Surrogate-model predictions for known or invented materials (not first-principles results)

When a fcc Au (110)/rhombohedral CaMgC2O6 (10-11) junction is calculated with ML-r2SCAN+rVV10, the interface dipole is 0.74 eV.

We ran ML-DFT (r2SCAN) on Hf3Rh5 (Cmmm, orthorhombic) and found that its hydrostatic bulk modulus is 213 GPa.

We ran ML-DFT (r2SCAN) on Gd2Ru2O7 (Fd-3m) and found that its reflectance (450 nm) is 22.5 %.

We ran ML-r2SCAN+rVV10 on Ni2VS3 (P21/m, monoclinic) and found that its states at the Fermi level is 0.484 per eV per atom.

When V3Mn5B2 (P4/mbm, tetragonal) is calculated with ML-DFT (r2SCAN), the cohesive energy is 4.51 eV/atom.

We ran ML-DFT (r2SCAN) on TbReCo (Cmcm) and found that its interband ε2 (5 eV) is 8.6.

We ran ML-DFT (r2SCAN) on SrYAgO3 (P21/m, monoclinic) and found that its electron polaron binding is 118 meV.

We ran ML-DFT (r2SCAN) on RbLuBeF6 (P21/m, monoclinic) (temperature: 300 K) and found that its four phonon percent of heat carrying phonons scattering is 12.4.

We ran ML-DFT (r2SCAN) on NaClO4 (I41/a, tetragonal) (temperature: 300 K) and found that its lattice thermal conductivity in 100 nm grains is 1.29 W/(m K).

When La2C2Bi (C2/c) is calculated with ML-DFT (r2SCAN), the lowest plasma frequency is 1.63 eV.

When LiMgAlP2 (P-4m2, tetragonal) is calculated with ML-DFT (r2SCAN), the predicted least direct gap is 1.75 eV.

When CsAgCo4P2S20 (P1) is calculated with ML-HSEsol, the predicted least direct gap is 1.99 eV.

When the (001) face of Ca3Ta2O8 (C2/c, monoclinic) is calculated with ML-DFT (r2SCAN), the tensile surface stress averaged over directions is 0.73 N/m.

When Na2TcCl6 (R-3, rhombohedral) is calculated with ML-r2SCAN+rVV10 shifted to the HSE06 gap, the refractive index at 589 nm (across c) is 1.96.

We ran ML-DFT (r2SCAN) on LaZn8GaAu3S2 (Cm) and found that its sunlight absorbed by an opaque piece is 41.4 %.

We ran ML-r2SCAN+U+rVV10 on MnYCl6 (P-31c, trigonal) and found that its formation energy with spin-orbit coupling is -1.94 eV/atom.

We ran ML-DFT (r2SCAN) on Ti3SnP3 (Cmcm, orthorhombic) and found that its plasmonic quality −ε1/ε2 at 633 nm is 0.00.

We ran ML-r2SCAN+rVV10 on La2IrSe5 (P-1, triclinic) and found that its size of the spin polarisation at Fermi level is 4.7 %.

We ran ML-DFT (r2SCAN) on Ca6La9Mg10Tl15 (Cmcm) and found that its width of hyperbolic range is 0.000 eV.

We ran ML-DFT (r2SCAN) on Ca5Cu2Zn (I4/mcm) and found that its reflectance (633 nm) is 73.7 %.

When SrY4S6 (Cmcm, orthorhombic) is calculated with ML-DFT (r2SCAN), the interband ε2 (0.75 eV) is 9.4.

When VZn5 (Cmmm) is calculated with ML-DFT (r2SCAN), the interband ε2 (0.5 eV) is 32.4.

When Mg2Sc2Cu3Si5Au3 (P4mm, tetragonal) is calculated with ML-DFT (r2SCAN), the transverse sound speed is 2.55 km/s.

When TaN (10-10) (P-62m)/aragonite-type LaBO3 (011) is calculated with ML-r2SCAN+rVV10 with HSE06 band edges (remark: this method failed a lab check), the hole barrier is 4.82 eV.